Rb2Mo2O7 [P-3m1], Nb(Mo); ML-r2SCAN with HSE06 band edges (remark: further charges may be stable); transition level above valence band (+1/0): 1.75 eV
Sr3CaSi2 [Ibam], P on Si's site; ML-HSE (remark: further charges may be stable); transition level above valence band (+1/0): 0.69 eV
Al2(SiN2)3 [R-3c], V(N); ML-DD-RSH-CAM (remark: further charges may be stable); transition level above valence band (+1/0): 4.34 eV
Rh2O3(II)-type In2O3, Zr(In); ML-r2SCAN with HSE06 band edges (remark: further charges may be stable); transition level above valence band (+1/0): 2.47 eV
In6TeO12 [R-3], Ba(In); ML-r2SCAN with HSE06 band edges (remark: further charges may be stable); transition level above valence band (+1/0): 0.83 eV
KCdB3O6 [C2/c], H(i); ML-HSE (remark: further charges may be stable); transition level above valence band (+1/0): 3.80 eV
HgW2Se2S2 [P6_3/mmc], Hg(i); ML-DD-RSH-CAM (remark: further charges may be stable); transition level above valence band (+1/0): 1.05 eV
Zn3SeTe2 [Cc], Se(i); ML-r2SCAN with HSE06 band edges (remark: further charges may be stable); transition level above valence band (+1/0): 0.23 eV
Mg2Ge [Fm-3m], Ge(i); ML-r2SCAN with HSE06 band edges (remark: further charges may be stable); transition level above valence band (+1/0): 0.46 eV
SnCd3S4 [P-43m], Cd(i); ML-HSE (remark: further charges may be stable); transition level above valence band (+1/0): 1.32 eV
BaTa2O6 [I-43m], F(O); ML-r2SCAN with HSE06 band edges (remark: further charges may be stable); transition level above valence band (+1/0): 4.22 eV
CaBi2O4 [R-3m], F(O); ML-HSE (remark: further charges may be stable); transition level above valence band (+1/0): 2.91 eV